Surrogate-model predictions

We ran ML-predicted r2SCAN+rVV10 on Fd$\bar{3}$m C(100) with a P4/nmm CaHCl(001) overlayer and found that its separation work is 0.6 J/m^2. We ran ML-predicted r2SCAN+rVV10 on C2/m MgMoO$_{4}$(110) with a P$\bar{3}$m1 Ni$_{2}$In$_{3}$(10$\bar{1}$0) overlayer (remark: this method failed a lab check: work of separation) and found that its separation work is 0.6 J/m^2. We ran ML-predicted r2SCAN+rVV10 on I4$_{1}$/amd TiO$_{2}$(112) with a Pnma Cr$_{3}$C(011) overlayer (remark: this method failed a lab check: work of separation) and found that its separation work is 2.4 J/m^2. We ran ML-predicted r2SCAN+rVV10 on Fm$\bar{3}$m Cu(110) with a Pm$\bar{3}$m ThRh$_{3}$(110) overlayer and found that its separation work is 3.6 J/m^2. We ran ML-predicted r2SCAN+rVV10 on C2/m TiO(20-1) on Fm-3m LaS(100) and found that its separation work is 1.1 J/m^2. We ran ML-predicted r2SCAN+rVV10 on P63/mmc TiSe(10-10) on P-4m2 AlInP2(100) [zincblende (110)] (remark: this method failed a lab check: work of separation) and found that its separation work is 0.6 J/m^2. When I4$_{1}$/amd LuPO$_{4}$(100) with a P2$_{1}$3 CoSi(110) overlayer is calculated with ML-predicted r2SCAN+rVV10 (remark: this method failed a lab check: work of separation), the separation work is 0.7 J/m^2. We ran ML-predicted r2SCAN+rVV10 on Fm-3m CoSi2(111) on P63/mmc SrCuAs(10-12) (remark: this method failed a lab check: work of separation) and found that its separation work is 1.6 J/m^2. When Pnma Ni$_{3}$B(001) with a Fm$\bar{3}$m Rh(100) overlayer is calculated with ML-predicted r2SCAN+rVV10, the separation work is 5.3 J/m^2. When P4/mmm CuAu(101) with a C2/m CuAl(10$\bar{1}$) overlayer is calculated with ML-predicted r2SCAN+rVV10, the separation work is 2.8 J/m^2. We ran ML-predicted r2SCAN+rVV10 on the Ti-terminated PbTiO$_{3}$(100)–Li(110) interface (remark: this method failed a lab check: a work of adhesion's change between two substrates) and found that its ideal work of separation (W$_{sep}$) is 2 J/m^2. When P4/nmm NdOCl(001) with a Fm$\bar{3}$m Ca(111) overlayer is calculated with ML-predicted r2SCAN+rVV10 (remark: this method failed a lab check: work of separation), the separation work is 0.6 J/m^2. When F$\bar{4}$3m AlAs(110) with a C2/m NbAs$_{2}$(20$\bar{1}$) overlayer is calculated with ML-predicted r2SCAN+rVV10 (remark: this method failed a lab check: work of separation), the separation work is 1.1 J/m^2. When the corundum-structured Ga$_{2}$O$_{3}$(0001)–Ni(001) interface is calculated with ML-predicted r2SCAN+rVV10 (remark: this method failed a lab check: a work of adhesion's change between two substrates), the ideal work of separation (W$_{sep}$) is 1.9 J/m^2. When P4/mmm CoPt(101) with a Fm$\bar{3}$m Fe$_{3}$Al(110) overlayer is calculated with ML-predicted r2SCAN+rVV10, the separation work is 4.5 J/m^2. When I4/mcm Ta$_{2}$B(001) with a Pm$\bar{3}$m Ti$_{3}$InN(100) overlayer is calculated with ML-predicted r2SCAN+rVV10, the separation work is 4.8 J/m^2.